Estimates, from a fitted model

# ML-estimated mean atomic volume [Å³]; ML-estimated bulk modulus B [GPa]; ML-estimated melting point [K]
TiH6O3F4: 9.35 21.7 374
Cu3V7Ca4Sr3KO28: 13.95 73 1582
Ca3BPSe7: 24.2 39.5 1144
La8ZnAu2C4Ge10: 21.3 86 1568
Sr2Ni3S2O2: 15.31 74 1572
Zr10In6N (zirconium indium nitride): 21.1 107 1802
Nd5Ni19B6 (neodymium nickel boride): 12.66 154 1571
TbYbSe3: 25.3 69 1726